Surrogate-model predictions

According to ML-HSE06, a K_i interstitial beside substitutional Sn on the Hf sublattice in monoclinic HfO2 has a binding energy of the complex formed via Sn_Hf(-2) + K_i(+1) → Sn_Hf–K_i(-1) of 0.8 eV. According to ML-HSE06, a complex of Sb on the C site and a H atom at an interstitial site in 4H-SiC has a binding energy of the 0 complex of 0.88 eV.